- orthorhombic FeSe₂(010)/cubic KZnF₃(100) heterostructure, fit 4: ML-r2SCAN+rVV10 with HSE06 band edges valence band offset E_v(FeSe₂) − E_v(KZnF₃) 2.29 eV
- hexagonal WSe₂(0001)/trigonal Nd₂O₂Se(0001) heterostructure: ML-r2SCAN+rVV10 with HSE06 band edges (remark: 4f levels left out) valence band offset E_v(WSe₂) − E_v(Nd₂O₂Se) -0.19 eV
- half-Heusler TmNiSb(100)/trigonal HfS₂(0001) heterostructure: ML-r2SCAN+rVV10 with HSE06 band edges (remark: 4f levels left out) valence band offset E_v(TmNiSb) − E_v(HfS₂) 1.57 eV
- orthorhombic Cs₂S₃(010)/cubic Rb₂PbCl₆(110) heterostructure: ML-r2SCAN+rVV10 with HSE06 band edges valence band offset E_v(Cs₂S₃) − E_v(Rb₂PbCl₆) 1.62 eV